Properties predicted by machine learning (not simulated directly):

cesium zirconium fluoride Cs2ZrF6 (P-3m1) / ML-DFT (r2SCAN) / cohesive energy: 5.07 eV/atom
zirconium niobium tungsten nitride Zr11Nb2W5N28 (P63/mcm) / ML-DFT (r2SCAN) / cohesive energy: 6.69 eV/atom
Tc3Mo2ReAl2 (C2) / ML-DFT (r2SCAN) / cohesive energy: 5.92 eV/atom
FeRh2Au (R-3m) / ML-DFT (r2SCAN) / cohesive energy: 4.77 eV/atom
K3RbEu2I4Cl4 (P31c) / ML-r2SCAN+rVV10 / cohesive energy: 3.53 eV/atom
thorium magnesium tin arsenide Th3MgSn2As6 (P42/nmc) / ML-r2SCAN+rVV10 / cohesive energy: 4.82 eV/atom
V3Cr2AgRu3Rh7 (P4mm) / ML-DFT (r2SCAN) / cohesive energy: 5.27 eV/atom
scandium rhodium nitride Sc4RhN (C2/m) / ML-DFT (r2SCAN) / cohesive energy: 5.43 eV/atom
La4Zn3Ge (Pmm2) / ML-DFT (r2SCAN) / cohesive energy: 3.49 eV/atom
Fe-Ni-Be compound FeNi3Be2 (I-42m) / ML-DFT (r2SCAN) / cohesive energy: 4.65 eV/atom
zirconium cobalt oxide Zr8Co3O (C222) / ML-DFT (r2SCAN) / cohesive energy: 5.86 eV/atom
In3Zr2CN4 (R-3m) / ML-DFT (r2SCAN) / cohesive energy: 5.16 eV/atom
Mg-Ti-Zn compound MgTiZn6 (P4/mmm) / ML-DFT (r2SCAN) / cohesive energy: 2.01 eV/atom
manganese molybdenum oxide MnMo2O6 (Pbcn) / ML-DFT (r2SCAN) / cohesive energy: 5.57 eV/atom
WFeCo6 (P4/mmm) / ML-DFT (r2SCAN) / cohesive energy: 5.02 eV/atom
Hf2TcZr3I (P-1) / ML-r2SCAN+rVV10 / cohesive energy: 5.94 eV/atom
K3PaSi2O8 (P-3m1) / ML-r2SCAN+rVV10 / cohesive energy: 6.02 eV/atom
La8P3Te4Se (R-3m) / ML-r2SCAN+rVV10 / cohesive energy: 5.56 eV/atom
SrBrCl (Pnma) / ML-r2SCAN+rVV10 / cohesive energy: 4.25 eV/atom
KB4O6 (R-3) / ML-DFT (r2SCAN) / cohesive energy: 6.36 eV/atom
Ag-Y-Al compound AgY3Al8 (P3m1) / ML-DFT (r2SCAN) / cohesive energy: 4.07 eV/atom
Y2TiFeCo2Po6 (P4mm) / ML-DFT (r2SCAN) / cohesive energy: 3.79 eV/atom
barium bismuth oxide Ba2BiO4 (P6222) / ML-DFT (r2SCAN) / cohesive energy: 4.72 eV/atom
barium indium bismuth arsenide Ba2InBiAs (P21/m) / ML-r2SCAN+rVV10 / cohesive energy: 3.49 eV/atom